# Estimates from a network trained on simulations for known or invented materials (not first-principles results)

When ThTiO<sub>4</sub> [I4<sub>1</sub>/amd] is calculated with ML-DFT-r2SCAN, the ion-clamped dielectric constant is 4.24.